Machine-learning estimates, not calculations

surrogate HSE06 predicts that the O_Zr substitutional defect immediately neighbouring the Ta_Hf substitutional defect in HfZrO4 [Pc] (an ordered alloy) (remark: shallow levels aren't counted) has a 0/-1 ionization level above the VBM of 3.05 eV.

surrogate HSE06 gives the nearest-neighbour configuration of one Mn atom in an interstitial position and Mn at an interstitial site in CuAu-I ordered InGaAs2 (an ordered alloy) (remark: shallow levels aren't counted) a location of ε(+1/0) above the valence band edge of 0.48 eV.

surrogate DFT-HSE06 gives substitutional P on the O site complexed with the vanadium interstitial in bixbyite In2O3 [Ia-3] (remark: shallow levels aren't counted) a transition level ε(2+/+) measured from the VBM of 2.43 eV.

ML-HSE06 gives a vanadium interstitial defect neighboring a substitutional P dopant in diamond-cubic germanium (remark: shallow levels aren't counted) an E(2+/+) - E_VBM of 0.26 eV.

surrogate HSE06 predicts that the 1NN complex of Si on the B sublattice with Ag on the B sublattice in cubic BN (remark: shallow levels aren't counted) has a 0/-1 thermodynamic level (from VBM) of 2 eV.

surrogate HSE06 gives a K interstitial beside an As_Si substitution in alpha-quartz SiO2 [P3221] (remark: shallow levels aren't counted) a thermodynamic +1/0 level above the valence band of 3.02 eV.

ML-predicted HSE06 predicts that antimony on the hafnium site paired with tantalum on the hafnium site in HfSiO4 [I41/amd] (remark: shallow levels aren't counted) has a transition level above valence band (-3/-4) of 6.97 eV.

ML-predicted HSE06 predicts that substitutional Si on the N site and a single Ti atom replacing Al side by side in wurtzite AlN (remark: shallow levels aren't counted) has a ε(0/-1) referenced to the valence band edge of 4.46 eV.

ML-predicted HSE06 predicts that the As_O substitutional defect adjacent to an extra Li atom between lattice sites in β-Ga2O3 [C2/m] (remark: shallow levels aren't counted) has a +2/+1 charge-state transition energy above the VBM of 2.15 eV.

ML-HSE06 predicts that a complex of a Cr atom at an interstitial site and interstitial Ni in C [Fd-3m] (remark: shallow levels aren't counted) has a (+2/+1) level measured from the valence band maximum of 1.24 eV.

ML-HSE06 gives the Y-on-La substitution with the C_La substitutional defect as its nearest neighbour in hexagonal La2O3 (remark: shallow levels aren't counted) a transition level above valence band (+1/-3) of 4.05 eV.

estimated HSE06 gives a single Al atom replacing Y immediately neighbouring Fe at a site normally held by Y in cubic Y2O3 [Ia-3] (remark: shallow levels aren't counted) a transition level above valence band (-1/-2) of 5.32 eV.

ML-estimated HSE06 predicts that Be at a Si site paired with an extra, interstitial Fe atom in 4H-SiC (remark: shallow levels aren't counted) has a (0/-1) level measured from the valence band maximum of 1.65 eV.

ML-HSE06 gives a nearest-neighbor pair of a hydrogen interstitial and molybdenum at a gallium site in zinc-blende GaAs (remark: shallow levels aren't counted) a +2/+1 charge-state transition energy above the VBM of 0.12 eV.

ML-DFT-HSE06 predicts that Nb substituting for In paired with vanadium in an interstitial position in ZB indium(III) phosphide (remark: shallow levels aren't counted) has a (2+/1+) thermodynamic transition level above the valence band edge of 0.59 eV.

ML-HSE06 predicts that the Co_i defect in the first coordination shell of substitutional Ca on the Hf site in monoclinic HfO2 (remark: shallow levels aren't counted) has an energy of the +1/0 transition above the valence band top of 1.95 eV.

ML-predicted HSE06 predicts that Fe at a Sr site next to a V_Sr vacancy in antiferrodistortive SrTiO3 (remark: shallow levels aren't counted) has a +1/-1 ionization level above the VBM of 0.63 eV.

surrogate HSE06 gives the N_F-N_F complex in fluorite CaF2 (remark: shallow levels aren't counted) a E(+4/+3) − E_VBM of 1.19 eV.

estimated HSE06 gives Zn at a site normally held by Ga paired with a single K atom replacing Ga at nearest-neighbour distance in wurtzite GaN (remark: shallow levels aren't counted) a ε(-1/-2) above the valence band maximum of 1.54 eV.

ML-estimated HSE06 gives C on Ti's site next to a vacancy of Ti in anatase (TiO2) (remark: shallow levels aren't counted) a thermodynamic charge transition level (+1/0) from the valence band of 0.87 eV.

estimated HSE06 gives a calcium atom occupying a zirconium site next to iodine substituting for oxygen in monoclinic ZrO2 [P21/c] (remark: shallow levels aren't counted) an energy of the -1/-2 transition above the valence band top of 5 eV.

surrogate HSE06 predicts that a nearest-neighbor pair of tellurium replacing an oxygen atom and a La_Ge substitution in quartz-type GeO2 (remark: shallow levels aren't counted) has a location of ε(+3/+2) above the valence band edge of 1.46 eV.

estimated HSE06 gives substitutional Ba on the Si site next to the Nb_Si substitutional defect in β-Si3N4 (remark: shallow levels aren't counted) a -1/-2 charge-state transition energy above the VBM of 4.31 eV.

estimated HSE06 predicts that a complex of a H_i interstitial and an extra, interstitial O atom in θ-Al2O3 [C2/m] (remark: shallow levels aren't counted) has a thermodynamic -1/-3 level above the valence band of 5.7 eV.

surrogate HSE06 gives Lu at a Si site paired with an extra, interstitial F atom in orthorhombic Si2N2O (remark: shallow levels aren't counted) a ε(0/-1) above the valence band maximum of 1.38 eV.

ML-estimated HSE06 gives the Cl_P-O_i pair in zinc-blende GaP (remark: shallow levels aren't counted) a +2/+1 thermodynamic level (from VBM) of 1.37 eV.

surrogate HSE06 predicts that the Mg_Zn-Nb_Zn pair in B4 ZnO (remark: shallow levels aren't counted) has a transition level for +3/+2 relative to the VBM of 1.51 eV.

surrogate HSE06 predicts that Pd on Si's site next to Pd on Si's site in silicon (remark: shallow levels aren't counted) has a -1/-2 level relative to the VBM of 1.06 eV.

estimated HSE06 gives a vacant As site beside Mn in place of one Al atom in zinc-blende AlAs (remark: shallow levels aren't counted) a transition level above valence band (-1/-2) of 1.81 eV.

ML-HSE06 predicts that the As_S-In_Zn complex in cubic ZnS (remark: shallow levels aren't counted) has a transition level above valence band (+1/0) of 0.38 eV.

ML-predicted HSE06 predicts that Ba on W's site next to Y on W's site in 2H-WS2 [P63/mmc] (remark: shallow levels aren't counted) has a (-1/-2) level measured from the valence band maximum of 1.02 eV.

ML-estimated HSE06 predicts that a nearest-neighbor pair of tin in place of one germanium atom and nitrogen replacing a germanium atom in zinc-blende SiGe [F-43m] (an ordered alloy) (remark: shallow levels aren't counted) has a transition level above valence band (+1/0) of 0.37 eV.